Surrogate-model predictions

Task: estimate the ML-estimated HSE06 result for a nearest-neighbor pair of substitutional Sn on the Ti sublattice and B in place of one Sr atom in tetragonal SrTiO3 (space group I4/mcm).
Answer: binding energy for B_Sr(+1) + Sn_Ti(0) → B_Sr–Sn_Ti(+1) 0.08 eV